compound; symmetry; case; theory; E_ads(O) from r2SCAN [eV]
Mg3Au3Zn2; Immm; (110) surface; ML-r2SCAN meta-GGA; -0.66